Surrogate-model predictions

compound & theory & remark & result \\
\hline
cubic SrO (100)/trigonal MgCl2 (0001) stack & ML-estimated r2SCAN+rVV10 & - & separation work 0.24 J/m^2 \\
orthorhombic Ta5B6 (010)/fcc Cu (110) stack & ML-estimated r2SCAN+rVV10 & - & separation work 4.38 J/m^2 \\
La (001)/Al-terminated Ti2AlN (0001) interface & ML-estimated r2SCAN+rVV10 & this method has passed no lab check, and failed one on pairs that react & ideal work of separation (W_sep) 2.11 J/m^2 \\
P63/mmc NbSe2(0001) on P63/mcm Hf5Si3(0001) & ML-estimated r2SCAN+rVV10 & - & separation work 2.41 J/m^2 \\